Machine-learning estimates, not calculations

- Pd (111) on ZnF<sub>2</sub> (110): ML-r2SCAN+rVV10 (remark: this method failed a lab check: a work of adhesion's change between two substrates) work of separation 0.8 J/m²